Q: What does ML-r2SCAN+rVV10 give for C6H3BrF5N (C2/c)?
A: The gap to the next-higher conduction band is 0.02 eV.

Task: estimate the ML-r2SCAN result for Ba3InP3 (Cmce).
Answer: gap to the next-higher conduction band 0.16 eV

Task: estimate the ML-r2SCAN+rVV10 result for BeBaCl4 (Cmcm).
Answer: gap to the next-higher conduction band 0.17 eV

Task: estimate the ML-r2SCAN result for NaNi2S3 (P-3m1).
Answer: gap to the next-higher conduction band 0.63 eV

Task: estimate the ML-r2SCAN+rVV10 result for K7O2I2Br (I4/mmm).
Answer: gap to the next-higher conduction band 0.76 eV

Task: estimate the ML-r2SCAN+rVV10 result for RbCl4F (C2/m).
Answer: gap to the next-higher conduction band 1.70 eV

Q: What does ML-r2SCAN+rVV10 give for Ba4OS3 (Pmm2)?
A: The gap to the next-higher conduction band is 0.50 eV.

Task: estimate the ML-r2SCAN+rVV10 result for Ba2BeAs2 (Ibam).
Answer: gap to the next-higher conduction band 0.33 eV

Task: estimate the ML-r2SCAN result for YLuO3 (R-3c).
Answer: gap to the next-higher conduction band 0.90 eV

Task: estimate the ML-r2SCAN+rVV10 result for KNbOI4 (C2).
Answer: gap to the next-higher conduction band 1.09 eV

Q: What does ML-r2SCAN give for B2O3 (Pbca)?
A: The gap to the next-higher conduction band is 0.23 eV.

Q: What does ML-r2SCAN give for Cs2K2Ca3O5 (P-1)?
A: The gap to the next-higher conduction band is 1.01 eV.

Q: What does ML-r2SCAN give for RbSeO2Cl (P21/m)?
A: The gap to the next-higher conduction band is 0.06 eV.

Task: estimate the ML-r2SCAN result for YGeTe3 (P2_1/c).
Answer: gap to the next-higher conduction band 0.05 eV

Q: What does ML-r2SCAN+rVV10 give for Sn3O2(OH)Cl (Pmc21)?
A: The gap to the next-higher conduction band is 0.12 eV.

Q: What does ML-r2SCAN give for Ca2GaAlO5 (Ima2)?
A: The gap to the next-higher conduction band is 1.81 eV.

Task: estimate the ML-r2SCAN+rVV10 result for P8H6Cu2Cl2N2 (P2_1/c).
Answer: gap to the next-higher conduction band 0.01 eV

Task: estimate the ML-r2SCAN+rVV10 result for K2Sb2TeSe3 (P1).
Answer: gap to the next-higher conduction band 0.47 eV

Q: What does ML-r2SCAN give for Li5P10H15S14O21 (P-1)?
A: The gap to the next-higher conduction band is 0.05 eV.

Q: What does ML-r2SCAN give for Zn3CoTaN4 (P-1)?
A: The gap to the next-higher conduction band is 0.44 eV.

Q: What does ML-r2SCAN give for ScAlIn2F12 (R-3)?
A: The gap to the next-higher conduction band is 1.16 eV.

Q: What does ML-r2SCAN+rVV10 give for TlAlBr4 (P-1)?
A: The gap to the next-higher conduction band is 0.29 eV.

Q: What does ML-r2SCAN+rVV10 give for Fr6CsRb5Ag2Sb5Au (P-1)?
A: The gap to the next-higher conduction band is 0.32 eV.

Task: estimate the ML-r2SCAN result for ScOF (Pca2_1).
Answer: gap to the next-higher conduction band 0.00 eV

Task: estimate the ML-r2SCAN result for Pb2AgCuO2Te2 (P2_1).
Answer: gap to the next-higher conduction band 0.13 eV

Task: estimate the ML-r2SCAN result for MgAl2SiAs4 (Pmn2_1).
Answer: gap to the next-higher conduction band 0.04 eV

Q: What does ML-r2SCAN+rVV10 give for C12Li8Br2P2O2 (P2_1/c)?
A: The gap to the next-higher conduction band is 0.02 eV.

Q: What does ML-r2SCAN+rVV10 give for Ba2ScGaTe5 (Cmc21)?
A: The gap to the next-higher conduction band is 0.25 eV.

Q: What does ML-r2SCAN give for Hg(IO3)2 (P2_1)?
A: The gap to the next-higher conduction band is 0.14 eV.

Q: What does ML-r2SCAN+rVV10 give for C10H8N2Se (Pc)?
A: The gap to the next-higher conduction band is 0.00 eV.

Q: What does ML-r2SCAN give for K3NaMg2Ge2 (Pm)?
A: The gap to the next-higher conduction band is 0.45 eV.

Task: estimate the ML-r2SCAN result for LaBiO3 (Pnma).
Answer: gap to the next-higher conduction band 0.07 eV